Learned estimates of DFT results for materials that may not exist

beta-Ca, single selenium impurity atom
functional: ML-DFT (r2SCAN)
solution energy relative to the elemental solute: -2.72 eV

K0.5Ag0.5TaO3–La0.5Y0.5Al0.5Sc0.5O3 heterointerface on SrTiO3(001)
functional: an ML model of a dielectric-dependent hybrid + spin-orbit coupling
remark: this method failed a lab check
valence band offset of K0.5Ag0.5TaO3 with respect to La0.5Y0.5Al0.5Sc0.5O3: 0.43 eV

R-3 La4Ti3O12(0001) on R-3 YI3(0001)
functional: ML-r²SCAN+rVV10 with HSE06 band edges
valence band offset of La4Ti3O12 with respect to YI3: 0.70 eV

Sn (100) on top of CaF2 (110) (fluorite type)
functional: ML-r²SCAN+rVV10
remark: this method failed a lab check
W_sep: 0.33 J m⁻²

monoclinic Mn7Ge4 (010) in #8
functional: ML-RPBE
ΔE_ads(OH) at the RPBE level: -0.75 eV

orthorhombic NaCuPaS3 in #63
functional: ML-r²SCAN+rVV10
formation enthalpy: -1.45 eV/atom

monoclinic CsNaSiTeS2 in #12
functional: ML-r²SCAN+rVV10
CBM effective mass: 1.00 m_0

H20C6BrN2Cl in C2/c
functional: ML-r²SCAN and r²SCAN+rVV10
static dielectric constant κ: 4.74

NiSn2O5 in P-1
functional: ML-r²SCAN+U
remark: without LO-TO splitting
top zone-centre optical mode: 712 1/cm

rhombohedral CuO2N2 in #166, Vac_N
functional: ML-r²SCAN+rVV10 with HSE06 band edges
remark: further charges may be stable
E(0/+) - E_VBM: 0.91 eV

Ta2Si in contact with Ga2AsP (001)
functional: ML-r²SCAN with HSE06 band edges
remark: this method failed a lab check
Schottky barrier Φn: 0.97 eV

melt-quenched amorphous (ZnO)0.814(SnO2)0.155(In2O3)0.031
functional: ML-r²SCAN+rVV10
remark: a learned potential made the glass
modulus of elasticity: 102 GPa